Values estimated by a neural network for real and hypothetical materials (not calculations):

Calculations on KInS₂ (R-3m) with ML-r2SCAN+rVV10 yield a speed of longitudinal sound waves of 4.79 km/s.

Calculations on Y₄Nd₃Si₄ (Immm) with ML-r²SCAN yield a speed of longitudinal sound waves of 4.84 km/s.